At the ML-r2SCAN level, Sc4Li3Zn (space group Pmmm, #47) shows an elastic stiffness constant C66 of 41.9 GPa.
At the ML-r2SCAN level, K4SiGeO6 (space group Pm, #6) shows a predicted minimum direct energy gap of 4.07 eV.
According to ML-r2SCAN, Ca3CrIn3Ge2 (space group P-62m, #189) has an RMS Fermi velocity of 5.02 ×10⁵ m/s.
According to ML-r2SCAN, Ca2P2S6 (space group P21/c) (at 300 K) has a phonon thermal conductivity for a grain size of 100 nm of 1.07 W/(m K).
At the ML-r²SCAN+rVV10 level, Pnma NiSi(011) on Pbam Ca2SnO4(101) shows an interfacial dipole of 1.80 eV.
At the ML-r²SCAN+rVV10 level, Sb(0001) on BaWO4(101) (scheelite structure) (remark: this method failed a lab check) shows a W_ad (capped at 2γ_metal) of 0.247 J/m².
At the ML-r2SCAN level, Ca2Mg3Al4Cu2Au2 (space group P312, #149) shows an RMS Fermi velocity of 7.40 ×10⁵ m/s.
At the ML-r²SCAN and r²SCAN+rVV10 level, Sc5Bi5Se6S9 (space group P1, #1) shows a refractive index anisotropy (Δn) of 0.452.